Approximate values from a learned model (not first-principles results)

Compound, Symmetry, Case, Functional, Remark, Result
β-zirconium nitride bromide, -, Sb at the N position, ML-HSE, further charges may be stable, transition level above valence band (+1/0) 1.4 eV
Ba3Mg2Al4, C2/m, -, ML-r²SCAN, -, plasma frequency 2.3 eV